compound	symmetry	system	functional	surface energy γ [J m⁻²]
MnAgAuAl	F-43m	(110) surface	ML-PBEsol	1.27
Cd14TiSe16	P-42m	(001) surface	ML-r²SCAN+rVV10	0.55
Ti-Co-Al compound TiCo₄Al₅	P4/mmm, No. 123	(111) surface	ML-r2SCAN	2.32
U-Pt compound UPt	Cmcm, No. 63	(110) surface	ML-r2SCAN	1.48
silver beryllium antimonide AgBeSb	Cmcm, No. 63	(011) surface	ML-r2SCAN	0.35
Rb₄AuOBr	I4mm, No. 107	(100) surface	ML-r2SCAN	0.17
C12H14N6Ni	P-1	(100) surface	ML-r²SCAN+rVV10	0.13
Y-Bi-Ga compound Y₄BiGa₃	I4/mcm, No. 140	(101) surface	ML-r2SCAN	1.14